Estimated by a model fitted to DFT

Crystal	Theory	Remark	W_sep [J/m²]
Pm-3m FeRh(110) on P-3m1 BaMg2Sb2(0001)	ML-predicted r²SCAN+rVV10	this method failed a lab check: work of separation	1.76
Cmmm Nb5B6(010) on Pnma Cd2GeAs4(001)	ML-predicted r²SCAN+rVV10	this method failed a lab check: work of separation	2.58
Cmcm NbB(010) on Cmc21 Si2N2O(110)	ML-predicted r²SCAN+rVV10	this method failed a lab check: work of separation	2.91
hexagonal Cr2AlC(0001)/tetragonal AgLaOS(102) interface	ML-predicted r²SCAN+rVV10	this method failed a lab check: work of separation	2.02
tetragonal Ir3Si(001)/cubic Ir(111) interface	ML-predicted r²SCAN+rVV10	-	5.16
Rh(001)/C54-structured TiSi2(010) interface	ML-predicted r²SCAN+rVV10	this method has passed no lab check, and failed one on pairs that react	5.27
P4/nmm LaOF(101) on P63mc PbI2(0001)	ML-predicted r²SCAN+rVV10	-	0.23
hexagonal Ru(10-10)/chalcopyrite MgGeP2(001) interface	ML-predicted r²SCAN+rVV10	this method failed a lab check: work of separation	3.3
hexagonal perovskite Ba5Nb4O15(0001)/cubic K2SiF6(111) interface	ML-predicted r²SCAN+rVV10	-	0.83
cubic LaNi2(100)/pyrochlore Bi2Ru2O7(111) interface	ML-predicted r²SCAN+rVV10	-	3.54
cubic Si(100)/hexagonal CaP(10-10) interface	ML-predicted r²SCAN+rVV10	-	1.87
hexagonal WC(10-10)/spinel Mg2GeO4(110) interface	ML-predicted r²SCAN+rVV10	this method failed a lab check: work of separation	1.37
tetragonal Ta2Si(101)/cubic LaSb(100) interface	ML-predicted r²SCAN+rVV10	-	1.89
rhombohedral BiFeO3(11-20)/ilmenite-type CaSnO3(10-14) interface	ML-predicted r²SCAN+rVV10	-	1.87
monoclinic Hf2Te(100)/orthorhombic Pd3Te2(021) interface	ML-predicted r²SCAN+rVV10	-	1.98
tetragonal WB(001)/trigonal SrMg2Bi2(10-11) interface	ML-predicted r²SCAN+rVV10	this method failed a lab check: work of separation	1.18
tetragonal LuPO4(110)/tetragonal SnO2(101) interface	ML-predicted r²SCAN+rVV10	-	0.97
rock-salt MgO(100)/rhombohedral ScBO3(10-14) interface	ML-predicted r²SCAN+rVV10	-	0.76
cubic Ir(111)/tetragonal BiOCl(001) interface	ML-predicted r²SCAN+rVV10	this method failed a lab check: work of separation	0.48
cubic NbC(100)/tetragonal BAsO4(100) interface	ML-predicted r²SCAN+rVV10	this method failed a lab check: work of separation	0.66
Tl(0001) on Ta2C(0001) (anti-CdI2 structure)	ML-predicted r²SCAN+rVV10	this method has passed no lab check, and failed one on pairs that react	2.28
tetragonal SrNb4O6(001)/tetragonal BaNb4O6(001) interface	ML-predicted r²SCAN+rVV10	-	2.66
bcc Na(111)/β-PbF2(110) interface	ML-predicted r²SCAN+rVV10	this method failed a lab check: work of separation	0.71
Fm-3m HgPo(100) on P4/mmm CoPt(101)	ML-predicted r²SCAN+rVV10	-	2.11